Compound	Space group	Theory	Result
Mg₃LaYS₆	P-4	ML-r²SCAN+rVV10 and r²SCAN	integrated intensity of the strongest infrared absorption band 1181 km/mol
Be₂ZnO₃	Imm2	ML-r²SCAN + SOC	conduction-band spin-splitting coefficient α 0.0552 eV Å